Crystal & Space group & Method & σ_abs/V for a small spherical nanoparticle in water at λ = 700–1350 nm [μm²/μm³] \\
\hline
Mg7In2Ni14Ge7Au29 & R-3m & ML-r2SCAN meta-GGA & 4.48 \\
Pd2InNi9 & P4mm & ML-r2SCAN meta-GGA & 3.50 \\